# Estimates from a network trained on simulations for materials that may not exist (not first-principles results)

Task: estimate the ML-r²SCAN with HSE06 band edges result for MoNi4 on a Si(001) substrate (remark: this method failed a lab check).
Answer: hole barrier height 0.5 eV

Q: What does ML-r²SCAN+rVV10 give for Pt3Sn(111) on YTaO4(010) (M′-fergusonite structure) (remark: this method failed a lab check)?
A: The work of adhesion (lesser of the work of separation and twice the metal surface energy) is 0.6 J m⁻².

Task: estimate the ML-r²SCAN result for Rh2ZnAl in Fm-3m.
Answer: estimated SOC-corrected band gap 0.0 eV

Q: What does ML-r²SCAN+rVV10 give for a Pt3Sn(111)/SrMoO4(112) (scheelite type) stack?
A: The interface spacing is 1.8 angstrom.

Q: What does ML-r²SCAN give for Ba2GaNbO6 in P63/mmc (at T = 300 K)?
A: The isochoric heat capacity Cv is 2.5 MJ/(m³ K).

Q: What does ML-r²SCAN give for VHfCu2 in P4/mmm?
A: The spin polarisation of the current is -13 %.

Task: estimate the ML-r²SCAN result for Ba2Rh4Ir2Si in P3.
Answer: worst-axis resistivity scaling figure of merit ρ_0 × λ 62 ×10⁻¹⁶ Ω m²

Task: estimate the ML-PBE0 result for Cs3FeMo2(SO4)6 in P-3.
Answer: ferromagnetic stabilization energy relative to the lowest competing magnetic order -4 meV per magnetic atom

Q: What does ML-r²SCAN+rVV10 give for ScTl14Ge7S23 in Pm?
A: The linear pressure coefficient of E_g is -84 meV/GPa.

Q: What does ML-r²SCAN give for Ca2Ir3Al in Cmmm?
A: The total DOS at the Fermi energy calculated with SOC is 0.48 per eV per atom.

Q: What does ML-r²SCAN give for NiGaGe in R-3m?
A: The imaginary part of the interband dielectric function at 0.5 eV is 39.

Task: estimate the ML-r²SCAN result for Nb8Co2TeS in P4/mcc.
Answer: vibrational contribution to the free energy at 50 K 33 meV per atom

Q: What does ML-r²SCAN+rVV10 give for Sc3Se2 in I4/mmm?
A: The DOS at the Fermi level is 0.51 per eV per atom.

Q: What does ML-HSE06+D3 give for SeIn2Te4 in Cccm?
A: The estimated SOC-corrected band gap is 1.2 eV.

Task: estimate the ML-r²SCAN result for Ga3Co3SiRu in P4/mmm.
Answer: universal anisotropy index A^U 0.21

Task: estimate the ML-HSE06 result for Li vacancy in AgLiGa2S4 in I-4 (remark: further charges may be stable).
Answer: (0/-1) thermodynamic transition level below the conduction band edge 2.8 eV